Crystal; Space group; Functional; Interband ε2 (5 eV)
AlCr6Fe2B6; #164; ML-r2SCAN; 11
PIr4Pt4Au2; #71; ML-r2SCAN; 6.4